Crystal, Space group, Case, Theory, Remark, Result
interface of ZnxCd1−xS (x = 0.5) with InxAl1−xAs (x = 0.3125) on a (001) InP substrate, -, -, ML-HSE06 with spin–orbit coupling, this method failed a lab check, conduction-band edge of In0.3125Al0.6875As above that of Zn0.5Cd0.5S 0.54 eV
tetragonal Cu2SnO4, No. 141, -, "ML-r2SCAN, quasi-harmonic to first order", -, mean linear thermal expansion coefficient at 300 K from r2SCAN 8.1 10⁻⁶/K
a-Co68W11B12Al9, -, -, ML-r²SCAN, a learned potential made the glass; the modulus is about 15% above a fully relaxed glass's, Young's modulus 177 GPa
Th3V2Cd2AuC2, Pmmm, -, ML-r²SCAN, -, heat of formation -0.40 eV atom⁻¹
rhombohedral ordered Hf1.5Zr0.5Ti6Ta7Zn2, No. 166, -, ML-r²SCAN, -, bare plasma frequency ωpl 2.55 eV
C6H15F4NS, P-1, -, ML-r2SCAN+rVV10, -, valence-band hole effective mass 13.6 m0
hexagonal Pr2Te3O12, No. 189, -, ML-HSE06, 4f levels left out, estimated bandgap energy 3.84 eV
monoclinic BiO(TeO3), No. 14, -, ML-r2SCAN+U and HSE06, -, static εr 35.0
interface of Si0.0625Ge0.90625Sn0.03125 with Si1−xGex (x = 0.5625) on a (001) Si0.75Ge0.25 substrate, -, -, ML-HSE06 with spin–orbit coupling, this method failed a lab check, valence-band edge of Si0.0625Ge0.90625Sn0.03125 above that of Si0.4375Ge0.5625 0.47 eV
tetragonal MoAgZn2, No. 123, -, ML-r²SCAN, -, plasma energy ħω_p (r2SCAN) 5.17 eV
hexagonal NdAl3C3 (10-12), No. 194, from the bulk band edges, ML-r²SCAN, 4f levels left out, VBM depth below vacuum 3.86 eV
tetragonal Y2CoGa4Ge2 (211), No. 139, -, ML-r²SCAN, -, work function 3.89 eV
Sc2Te3, Fddd, Zr on Sc's site, ML-HSE06, further charges may be stable, (1+/0) CTL above the VBM 0.56 eV
non-crystalline Ge47As16Se18S19, -, -, ML-r2SCAN+D3, a learned potential made the glass, estimated band gap excluding tail states 1.36 eV
orthorhombic CuTe(001)/cubic Cs2ZrCl6(100) stack, -, -, ML-r2SCAN+rVV10 with HSE06 band edges, this method failed a lab check, φBn 2.79 eV
Ta(110) on Ga2O3(01−12) (corundum structure), -, -, ML-r2SCAN+rVV10 with HSE06 band edges, -, φBn 0.58 eV
cubic Ca3Au3Sb4, No. 220, "Ca antisite on the Au site, in the growth that favours it most", ML-r2SCAN with HSE06 band edges, further charges may be stable, ΔHf (EF = E_VBM + Eg/2) 3.35 eV
tetragonal Rh3SbB (110), No. 127, -, ML-r²SCAN, -, surface formation energy 1.26 J m⁻²
"P-1 HfZrO4(101) [baddeleyite (-101)] on P63/mmc MoSe2(0001), fit 2", -, -, ML-r2SCAN+rVV10 with HSE06 band edges, -, valence-band edge of HfZrO4 above that of MoSe2 -1.91 eV
rhombohedral Zn2GaTaS6, No. 146, -, ML-r²SCAN, -, estimated bandgap energy 0.97 eV
amorphous Ta54S46 oxide, -, -, ML-r2SCAN+rVV10, a learned potential made the glass, density 5.28 g/cm3
cubic Ca2BiTaO6, No. 205, -, ML-HSE06, -, electronic contribution to the dielectric constant 4.33
monoclinic Cs11Sb3O13, No. 6, -, ML-r²SCAN, -, bulk modulus K 24.9 GPa
triclinic CuAg2Mo3O15, No. 2, -, ML-HSE06, -, estimated bandgap energy 1.52 eV
MnP-type IrSi(011)/La(001) interface, -, -, ML-r2SCAN+rVV10, this method failed a lab check, work of separation W_sep 3.36 J m⁻²
monoclinic FrPbF3, No. 5, -, ML-r²SCAN, -, shear modulus μ 9.2 GPa
orthorhombic ordered FeSi1.5Ge1.5Mo2, No. 65, -, ML-r²SCAN, -, shear modulus μ 127 GPa
non-crystalline 71.7SiO2-15.6Y2O3-12.7MgO (mol%), -, -, ML-HSE06, a learned potential made the glass, estimated band gap (tail states included) 5.76 eV
C, P63/mmc, dilute Ag solute, ML-r2SCAN+rVV10, -, ΔH_sol (elemental solute reference) 7.61 eV
SiCr2O4, Pnma, -, ML-r2SCAN+rVV10, -, heat of formation -2.44 eV atom⁻¹
PtSb on AlGaAs2(001), -, -, ML-r2SCAN with HSE06 band edges, this method failed a lab check, φBn 1.02 eV
Sr in Ag at 450 K, -, -, ML-r²SCAN, -, Gibbs free energy of grain boundary segregation -0.97 eV